# ML estimates for possibly hypothetical materials (not first-principles results)

## K3TaO4 (space group P2/c)
ML-r²SCAN results
hole effective mass: 10.3 m0

## In₆Gd₃Sb₈I₃O₂₄ (space group P2₁/c, monoclinic)
ML-r²SCAN results
hole effective mass: 2.09 m0

## C₁₄H₁₆CdCl₄N₂ (space group P1̄, triclinic)
ML-r²SCAN+rVV10 results
hole effective mass: 6.2 m0

## Zr₅K₄S₁₂ (space group P3̄m1, trigonal)
ML-r²SCAN results
hole effective mass: 0.90 m0